trigonal PtSe<sub>2</sub>(0001)/hexagonal ZnS(0001)B [4H polytype] interface, fit 2 / ML-r2SCAN+rVV10 with HSE06 band edges (remark: this method failed a lab check) / Schottky barrier to the valence band: 1.72 eV
cubic Al(111)/monoclinic CaTiSiO<sub>5</sub>(100) interface / ML-r2SCAN+rVV10 with HSE06 band edges (remark: this method failed a lab check) / Schottky barrier to the valence band: 4.34 eV
monoclinic Cu<sub>6</sub>Sn<sub>5</sub>(110)/rhombohedral CaSnO<sub>3</sub>(01-12) interface, fit 2 / ML-r2SCAN+rVV10 with HSE06 band edges (remark: this method failed a lab check) / Schottky barrier to the valence band: 3.58 eV
P-3m1 Ti2O(01-11) on F-43m ZnS(100), fit 2 / ML-r2SCAN+rVV10 with HSE06 band edges (remark: this method failed a lab check) / Schottky barrier to the valence band: 2.04 eV
cubic Au(111)/rhombohedral CdCN<sub>2</sub>(11-20) interface / ML-r2SCAN+rVV10 with HSE06 band edges (remark: this method failed a lab check) / Schottky barrier to the valence band: 0.91 eV
Fm-3m LaBi(100) on P42/mnm ZnF2(100) / ML-r2SCAN+rVV10 with HSE06 band edges (remark: this method failed a lab check) / Schottky barrier to the valence band: 5.53 eV
hexagonal Ti<sub>5</sub>Si<sub>3</sub>(0001)/cubic PbS(110) interface / ML-r2SCAN+rVV10 with HSE06 band edges (remark: this method failed a lab check) / Schottky barrier to the valence band: 0.60 eV
orthorhombic CuSe<sub>2</sub>(010)/tetragonal Na<sub>2</sub>HgO<sub>2</sub>(001) interface / ML-r2SCAN+rVV10 with HSE06 band edges (remark: this method failed a lab check) / Schottky barrier to the valence band: 0.54 eV
cubic TiRe(111)/hexagonal Si<sub>3</sub>N<sub>4</sub>(10-10) interface / ML-r2SCAN+rVV10 with HSE06 band edges (remark: this method failed a lab check) / Schottky barrier to the valence band: 2.39 eV
tetragonal CuAu(110)/cubic BeTe(110) interface / ML-r2SCAN+rVV10 with HSE06 band edges (remark: this method failed a lab check) / Schottky barrier to the valence band: 0.89 eV
hexagonal Re(10-10)/tetragonal AlGaAs<sub>2</sub>(112) [zincblende (110)] interface / ML-r2SCAN+rVV10 with HSE06 band edges (remark: this method failed a lab check) / Schottky barrier to the valence band: 0.99 eV
tetragonal Y<sub>2</sub>BiO<sub>2</sub>(101)/rhombohedral YOF(0001) interface / ML-r2SCAN+rVV10 with HSE06 band edges (remark: this method failed a lab check) / Schottky barrier to the valence band: 5.10 eV
cubic TmTl(111)/cubic GaSb(110) interface, fit 4 / ML-r2SCAN+rVV10 with HSE06 band edges (remark: this method failed a lab check; 4f levels left out) / Schottky barrier to the valence band: 0.16 eV
P63/mmc La(0001) on C2/c Y2SiO5(20-1), fit 2 / ML-r2SCAN+rVV10 with HSE06 band edges (remark: this method failed a lab check) / Schottky barrier to the valence band: 5.27 eV
hexagonal PtSb(10-11)/hexagonal BN(0001) interface / ML-r2SCAN+rVV10 with HSE06 band edges (remark: this method failed a lab check) / Schottky barrier to the valence band: 2.44 eV
TaN(10-11) [P-62m]/monoclinic Cu<sub>2</sub>GeSe<sub>3</sub>(010) interface / ML-r2SCAN+rVV10 with HSE06 band edges (remark: this method failed a lab check) / Schottky barrier to the valence band: 0.52 eV
cubic PrH<sub>2</sub>(111)/cubic ZnSe(110) interface / ML-r2SCAN+rVV10 with HSE06 band edges (remark: this method failed a lab check; 4f levels left out) / Schottky barrier to the valence band: 1.92 eV
C2/m TaAs2(20-1) on I4/mmm Dy2O2Te(102) / ML-r2SCAN+rVV10 with HSE06 band edges (remark: this method failed a lab check; 4f levels left out) / Schottky barrier to the valence band: 0.54 eV
cubic FeCo(110)/hexagonal AlN(10-10) interface / ML-r2SCAN+rVV10 with HSE06 band edges (remark: this method failed a lab check) / Schottky barrier to the valence band: 2.76 eV
I4/mmm Mn2Au(001) on P42/nmc HfO2(001) / ML-r2SCAN+rVV10 with HSE06 band edges (remark: this method failed a lab check) / Schottky barrier to the valence band: 4.89 eV
Fm-3m LaSe(100) on F-43m AlSb(110), fit 2 / ML-r2SCAN+rVV10 with HSE06 band edges (remark: this method failed a lab check) / Schottky barrier to the valence band: 0.58 eV
Fm-3m ThN(100) on P63mc GaN(10-10) / ML-r2SCAN+rVV10 with HSE06 band edges (remark: this method failed a lab check) / Schottky barrier to the valence band: 2.32 eV
tetragonal Ta<sub>2</sub>Ni(110)/orthorhombic CoAsS(120) interface / ML-r2SCAN+rVV10 with HSE06 band edges (remark: this method failed a lab check) / Schottky barrier to the valence band: 1.04 eV
P213 CoSi(100) on C2/c Ta2O5(100) / ML-r2SCAN+rVV10 with HSE06 band edges (remark: this method failed a lab check) / Schottky barrier to the valence band: 4.09 eV
hexagonal ZrTe(11-20)/hexagonal CaAgAs(0001) interface / ML-r2SCAN+rVV10 with HSE06 band edges (remark: this method failed a lab check) / Schottky barrier to the valence band: -0.11 eV
TaN(11-20) [P-6m2]/tetragonal AgLaOS(001) interface / ML-r2SCAN+rVV10 with HSE06 band edges (remark: this method failed a lab check) / Schottky barrier to the valence band: 1.69 eV
P4/nmm PaAs2(001) on F-43m ZnS(110) / ML-r2SCAN+rVV10 with HSE06 band edges (remark: this method failed a lab check) / Schottky barrier to the valence band: 1.67 eV
hexagonal MoN(10-10)/tetragonal Ba<sub>2</sub>OTe(001) interface / ML-r2SCAN+rVV10 with HSE06 band edges (remark: this method failed a lab check) / Schottky barrier to the valence band: 1.76 eV
cubic TbAs(100)/orthorhombic SrZrO<sub>3</sub>(010) interface / ML-r2SCAN+rVV10 with HSE06 band edges (remark: this method failed a lab check; 4f levels left out) / Schottky barrier to the valence band: 4.04 eV
orthorhombic YGe<sub>3</sub>(010)/monoclinic HfO<sub>2</sub>(10-1) interface / ML-r2SCAN+rVV10 with HSE06 band edges (remark: this method failed a lab check) / Schottky barrier to the valence band: 4.56 eV
Pm-3n Mo3Ga(100) on Pnma InSbS3(001) / ML-r2SCAN+rVV10 with HSE06 band edges (remark: this method failed a lab check) / Schottky barrier to the valence band: 1.67 eV
cubic LaRu<sub>2</sub>(100)/orthorhombic AlO<sub>2</sub>H(100) interface / ML-r2SCAN+rVV10 with HSE06 band edges (remark: this method failed a lab check) / Schottky barrier to the valence band: 5.28 eV